Estimated by a model fitted to DFT

{"formula": "F-43m AlP(110) on Pn-3m Ag2O(110)", "xc": "ML-r²SCAN+rVV10", "work of separation (WoS) [J/m^2]": 2.79}
{"formula": "YMg(100)/rock-salt NbN(100) interface", "xc": "ML-r²SCAN+rVV10", "work of separation (WoS) [J/m^2]": 2.28}
{"formula": "Pd(100)/Bi2TeO6(110) interface", "xc": "ML-r²SCAN+rVV10", "remark": "this method failed a lab check: work of separation", "work of separation (WoS) [J/m^2]": 1.81}
{"formula": "Fm-3m ZrB12(110) on Fd-3m Bi2Ir2O7(110)", "xc": "ML-r²SCAN+rVV10", "work of separation (WoS) [J/m^2]": 4.03}
{"formula": "Ta2Se3(10-1)/Zr3Al3C5(0001) interface", "xc": "ML-r²SCAN+rVV10", "work of separation (WoS) [J/m^2]": 1.51}
{"formula": "Al(111)/Sb2Te2Se(0001) interface", "xc": "ML-r²SCAN+rVV10", "remark": "this method failed a lab check: work of separation", "work of separation (WoS) [J/m^2]": 0.44}
{"formula": "AlN(11-20)/TiS3(001) interface", "xc": "ML-r²SCAN+rVV10", "work of separation (WoS) [J/m^2]": 0.43}
{"formula": "MgSiAs2(101)/AgInS2(101) interface", "xc": "ML-r²SCAN+rVV10", "work of separation (WoS) [J/m^2]": 1.08}
{"formula": "TiO2(001) (brookite structure) covered by Zn(0001)", "xc": "ML-r²SCAN+rVV10", "remark": "this method failed a lab check: a work of adhesion's change between two substrates", "interfacial cleavage energy [J/m^2]": 0.68}
{"formula": "Mo3Te4(10-11)/B13C2(01-15) interface", "xc": "ML-r²SCAN+rVV10", "work of separation (WoS) [J/m^2]": 1.3}
{"formula": "I-42d AgInS2(110) on R-3m KHoS2(10-14)", "xc": "ML-r²SCAN+rVV10", "work of separation (WoS) [J/m^2]": 0.65}
{"formula": "Fm-3m NdTe(100) on Fm-3m NiSi2(111)", "xc": "ML-r²SCAN+rVV10", "work of separation (WoS) [J/m^2]": 1.56}
{"formula": "SiC(110) [F-43m]/NdSe2(100) interface", "xc": "ML-r²SCAN+rVV10", "work of separation (WoS) [J/m^2]": 1.33}
{"formula": "Co2MnSi(110)/Os(10-10) interface", "xc": "ML-r²SCAN+rVV10", "work of separation (WoS) [J/m^2]": 4.85}
{"formula": "Pm-3m PbTiO3(100) on I4/mmm La2O2Te(102)", "xc": "ML-r²SCAN+rVV10", "work of separation (WoS) [J/m^2]": 1.61}
{"formula": "tetragonal MoO2(001)/TmAu(100) interface", "xc": "ML-r²SCAN+rVV10", "work of separation (WoS) [J/m^2]": 3.7}